At the ML-r2SCAN level, largely disordered CdY on amorphous ZrO2 (remark: a learned potential made the glass) shows a unrelaxed work of separation of 4.04 J/m².